orthorhombic SrHfO$_{3}$(001)/zinc-blende BeTe(110) by ML-r2SCAN+rVV10 (remark: this method failed a lab check) -> work of separation 1.72 J/m²
monoclinic TaON(100)/tetragonal PbTiO$_{3}$(210) by ML-r2SCAN+rVV10 (remark: this method failed a lab check) -> work of separation 1.70 J/m²